Within ML-r2SCAN, quasi-harmonic to first order, NY (P-6m2, #187) is found to have a mean linear thermal expansion coefficient at 300 K from r2SCAN of 6.9 ppm/K.